Estimates from a network trained on simulations for real and hypothetical materials (not calculations).

GdNbSiN₄ (space group #15) | ML-r2SCAN+rVV10 | predicted band gap 2.0 eV
Sc₄InN₂As (space group #174) | ML-DFT-r2SCAN | predicted band gap 0.0 eV
AuGaWO6 (space group P-1) | ML-DFT-r2SCAN | predicted band gap 1.7 eV
FeZnBi6 (space group C2/m) | ML-r2SCAN+rVV10 | predicted band gap 0.0 eV
BaFe₃SiAs₃Ir₂₁ (space group #166) | ML-DFT-r2SCAN | predicted band gap 0.0 eV
Ba₂Pt₂Al₃ (space group #12) | ML-DFT-r2SCAN | predicted band gap 0.0 eV
Hf₁₆ScNO₇ (space group #136) | ML-r2SCAN+rVV10 | predicted band gap 0.0 eV
Zn₂SnSb₂ (space group #108) | ML-r2SCAN+rVV10 | predicted band gap 0.0 eV
YBi3Te6 (space group R-3m) | ML-r2SCAN+rVV10 | predicted band gap 1.1 eV
Y2Co3Pd (space group R-3m) | ML-DFT-r2SCAN | predicted band gap 0.0 eV
La₃Pd₅ (space group #189) | ML-DFT-r2SCAN | predicted band gap 0.0 eV
NbNi₃Ge₁₅ (space group #15) | ML-DFT-r2SCAN | predicted band gap 0.0 eV